Machine-learning estimates, not calculations

estimated r²SCAN gives Te diffusing interstitially in α-quartz germanium oxide (charge state -2) a migration barrier of 0.67 eV.
ML-r²SCAN predicts that Pt diffusing interstitially in zircon-type ZrSiO4 (charge state +2) has a migration barrier of 1.09 eV.
ML-r²SCAN predicts that P diffusing interstitially in zinc-blende gallium(III) antimonide (charge state +1) has a migration barrier of 0.6 eV.
surrogate r²SCAN gives Br diffusing interstitially in wurtzite beryllium monoxide (charge state -1) a migration barrier of 1.89 eV.